Estimated by a model fitted to DFT

Within surrogate hybrid DFT (HSE06), Na replacing Si next to Sn replacing Si in α-quartz silicon dioxide [P3₂21] (remark: shallow levels aren't counted) is found to have a transition level above valence band (0/-1) of 1.84 eV.
Al replacing Hf next to Lu replacing Hf in ordered Hf₀.₅Zr₀.₅O₂ [Pc] (ordered alloy) was studied in estimated hybrid DFT (HSE06) (remark: shallow levels aren't counted), where its transition level above valence band (0/-2) equals 1.47 eV.
As replacing Te next to Mg replacing Zn in zinc telluride [F-43m] was studied in estimated hybrid DFT (HSE06), where its binding energy (positive if they attract) (As_Te(-1) + Mg_Zn(0) → As_Te–Mg_Zn(-1)) equals 0.22 eV.
Ag on Si's site next to P on Si's site in 4H-SiC [P63mc] was studied in ML-predicted hybrid DFT (HSE06) (remark: shallow levels aren't counted), where its transition level above valence band (+1/0) equals 0.49 eV.
Sb hopping between interstitial positions in hafnium orthosilicate [I4₁/amd] (zircon-type, +5 charge state) was studied in ML-estimated hybrid DFT (HSE06), where its migration barrier equals 1.94 eV.
Within ML-predicted hybrid DFT (HSE06), N migration by the interstitial mechanism in HfO2 [P21/c] (monoclinic, charge -1) is found to have a migration barrier of 2.23 eV.
Pt at a substitutional site next to interstitial Mn in c-silicon was studied in ML-predicted hybrid DFT (HSE06), where its binding energy (positive if they attract) (Pt_Si(0) + Mn_i(+2) → Pt_Si–Mn_i(+2)) equals 0.9 eV.
Within ML-hybrid DFT (HSE06), As replacing O next to Na replacing Zr in zircon (ZrSiO₄) is found to have a binding energy (positive if they attract) (Fermi level at mid-gap) of 0.91 eV.
Within ML-hybrid DFT (HSE06), As on O's site next to interstitial Li in wurtzite ZnO [P63mc] (remark: shallow levels aren't counted) is found to have a transition level above valence band (+2/+1) of 0.55 eV.
Within ML-hybrid DFT (HSE06), N replacing O next to Na replacing Sr in antiferrodistortive STO (remark: shallow levels aren't counted) is found to have a transition level above valence band (+3/+1) of 1.58 eV.
C on O's site next to N on O's site in beta-Ga2O3 [C2/m] was studied in ML-hybrid DFT (HSE06), where its binding energy (positive if they attract) (C_O(+3) + N_O(0) → C_O–N_O(+3)) equals 3.25 eV.
Within ML-estimated hybrid DFT (HSE06), O replacing N next to interstitial Be in wurtzite gallium(III) nitride (remark: shallow levels aren't counted) is found to have a transition level above valence band (+3/+1) of 2.56 eV.